Estimates for ideal, clean interfaces

cubic YbPd(110) grown on cubic ZnSe(100) / ML-estimated r²SCAN+rVV10 (remark: this method failed a lab check: work of separation) / work of separation (WoS): 1.6 J m-2
orthorhombic W2C(010) grown on SiO2(100) [P41212] / ML-estimated r²SCAN+rVV10 (remark: this method failed a lab check: work of separation) / work of separation (WoS): 3 J m-2
tetragonal TiSb2(112) grown on tetragonal InPS4(100) / ML-estimated r²SCAN+rVV10 (remark: this method failed a lab check: work of separation) / work of separation (WoS): 1.1 J m-2
In(101) bonded to TiSi2(001) (C49 type) / ML-estimated r²SCAN+rVV10 (remark: this method has passed no lab check, and failed one on pairs that react) / interfacial cleavage energy: 1.5 J m-2
hexagonal Ti3Se4(10-10) grown on cubic TmAu(110) / ML-estimated r²SCAN+rVV10 / work of separation (WoS): 1.9 J m-2
C2/m MgV2O6(001) on C2/c BiVO4(11-1) / ML-estimated r²SCAN+rVV10 / work of separation (WoS): 0.7 J m-2
Fm-3m Au(111) on C2/c LaNbO4(22-1) / ML-estimated r²SCAN+rVV10 (remark: this method failed a lab check: work of separation) / work of separation (WoS): 0.8 J m-2
cubic ZnTe(110) grown on trigonal Ge3N4(10-10) / ML-estimated r²SCAN+rVV10 / work of separation (WoS): 1.4 J m-2
hexagonal Tc(10-10) grown on trigonal Ta2N(11-2-1) / ML-estimated r²SCAN+rVV10 / work of separation (WoS): 5.1 J m-2
tetragonal MnPd(110) grown on rhombohedral BiFeO3(11-20) / ML-estimated r²SCAN+rVV10 (remark: this method failed a lab check: work of separation) / work of separation (WoS): 2.1 J m-2
Im-3m Na(110) on Cmcm Fe3Al2Si4(010) / ML-estimated r²SCAN+rVV10 / work of separation (WoS): 1.4 J m-2
cubic ErSb(100) grown on tetragonal TiGa3(001) / ML-estimated r²SCAN+rVV10 / work of separation (WoS): 1.7 J m-2
cubic TbHg(100) grown on tetragonal Co2B(110) / ML-estimated r²SCAN+rVV10 / work of separation (WoS): 4.2 J m-2
tetragonal Nb5Te4(110) grown on orthorhombic K2PtS2(001) / ML-estimated r²SCAN+rVV10 (remark: this method failed a lab check: work of separation) / work of separation (WoS): 0.3 J m-2
monoclinic HfSe3(001) grown on cubic CsH(100) / ML-estimated r²SCAN+rVV10 / work of separation (WoS): 0.3 J m-2
cubic LaSb(100) grown on hexagonal Ru(0001) / ML-estimated r²SCAN+rVV10 / work of separation (WoS): 2.5 J m-2
tetragonal Ta5Si3(101) grown on monoclinic Pt3Si(11-1) / ML-estimated r²SCAN+rVV10 / work of separation (WoS): 4.5 J m-2
monoclinic V2O5(001) grown on orthorhombic CaPtO3(010) / ML-estimated r²SCAN+rVV10 / work of separation (WoS): 1.8 J m-2
cubic LaS(100) grown on hexagonal WN(0001) / ML-estimated r²SCAN+rVV10 / work of separation (WoS): 4 J m-2
TiSi2(111) [Fddd] grown on cubic VIr3(100) / ML-estimated r²SCAN+rVV10 / work of separation (WoS): 4.7 J m-2
tetragonal HgCdTe2(100) [zincblende (110)] grown on cubic MgAl2O4(110) / ML-estimated r²SCAN+rVV10 / work of separation (WoS): 0.5 J m-2
P4/mmm TiAl(110) on P-3m1 MgI2(01-11) / ML-estimated r²SCAN+rVV10 (remark: this method failed a lab check: work of separation) / work of separation (WoS): 0.7 J m-2
tetragonal CuAl2(101) grown on cubic LaSn3(110) / ML-estimated r²SCAN+rVV10 / work of separation (WoS): 1.6 J m-2
cubic NiAl(110) grown on monoclinic In2Ge2O7(110) / ML-estimated r²SCAN+rVV10 (remark: this method failed a lab check: work of separation) / work of separation (WoS): 1.8 J m-2
tetragonal Ti2N(110) grown on hexagonal TiB2(0001) / ML-estimated r²SCAN+rVV10 / work of separation (WoS): 6.2 J m-2
rhombohedral CsGeI3(11-20) grown on tetragonal CdSnAs2(110) / ML-estimated r²SCAN+rVV10 / work of separation (WoS): 0.3 J m-2
tetragonal PtS(101) grown on tetragonal Sr4P2O(001) / ML-estimated r²SCAN+rVV10 / work of separation (WoS): 1.2 J m-2
Fm-3m LiBr(100) on C2/m AlNbO4(20-1) / ML-estimated r²SCAN+rVV10 / work of separation (WoS): 0.5 J m-2
Pmmn CuTe(001) on P6/mmm AlB2(0001) / ML-estimated r²SCAN+rVV10 / work of separation (WoS): 0.4 J m-2
monoclinic Nb2Se(001) grown on hexagonal Ho(10-11) / ML-estimated r²SCAN+rVV10 / work of separation (WoS): 2.2 J m-2
hexagonal Sc5Ge3(10-10) grown on tetragonal TaP(101) / ML-estimated r²SCAN+rVV10 / work of separation (WoS): 3.3 J m-2
cubic ThP(100) grown on cubic PtP2(100) / ML-estimated r²SCAN+rVV10 (remark: this method failed a lab check: work of separation) / work of separation (WoS): 2.3 J m-2